Estimates from a network trained on simulations for real and hypothetical materials

crystal & space group & method & bulk modulus K [GPa] \\
\hline
RhPt9Zn2 & #123 & ML-r2SCAN meta-GGA & 246 \\
Li10Bi4Te3 & #123 & ML-r2SCAN+rVV10 & 32.1 \\
Y2AuSe & #166 & ML-r2SCAN meta-GGA & 79 \\
Ni(IO3)2 & Pa-3 & ML-r2SCAN+U & 40.6 \\
TiCoRhAg & #47 & ML-r2SCAN meta-GGA & 171 \\
Sc2PdPt & P4/mmm & ML-r2SCAN meta-GGA & 137 \\
BaRa3Zr2Se4O4 & C2/c & ML-r2SCAN meta-GGA & 56 \\
ScNi2Zn4 & R-3m & ML-GGA-PBEsol & 122 \\
B4InSn6 & #121 & ML-r2SCAN meta-GGA & 73 \\
LaHfZr3Ti2Sb4 & I4mm & ML-r2SCAN meta-GGA & 101 \\
Sn3Te & #166 & ML-r2SCAN+rVV10 & 48.8 \\
Au4H14CoN2O6V2 & #15 & ML-r2SCAN+rVV10 & 39.1 \\
BaAl6Fe7Co & #139 & ML-r2SCAN meta-GGA & 77 \\
ScAuSb & #62 & ML-r2SCAN meta-GGA & 92 \\
ZrNb2Pb & #131 & ML-r2SCAN meta-GGA & 136 \\
CoSnTa2O8 & #65 & ML-r2SCAN+U & 207 \\
KLuO2 & R-3m & ML-r2SCAN+rVV10 & 100 \\
Sr3Fe2F12 & #113 & ML-r2SCAN meta-GGA & 64 \\
Ba4Lu2HfO9 & #13 & ML-r2SCAN meta-GGA & 108 \\
RaCuSe2 & #14 & ML-r2SCAN+rVV10 & 41.2 \\
Be4PaN4 & #141 & ML-r2SCAN meta-GGA & 206 \\
Ag2VO(P2O7) & P21/c & ML-r2SCAN+U & 69 \\
Li2NiO2 & Immm & ML-r2SCAN+U & 109 \\
Ag2Sn3Se8 & #12 & ML-r2SCAN+rVV10 & 41.1 \\
Pb2TiO5 & P1 & ML-r2SCAN+rVV10 & 101 \\
HfF & #166 & ML-r2SCAN+rVV10 & 64 \\
Y3NiTe & #12 & ML-r2SCAN+rVV10 & 61 \\
Ca3MgIn2 & #2 & ML-r2SCAN+rVV10 & 33.3 \\
SiAs4S8 & #216 & ML-r2SCAN+rVV10 & 47.5 \\
Mg5In5Sb & C2/m & ML-r2SCAN+rVV10 & 47.0 \\
CaThZr3O9 & #148 & ML-r2SCAN meta-GGA & 164 \\
CaYSi4 & Immm & ML-r2SCAN meta-GGA & 77 \\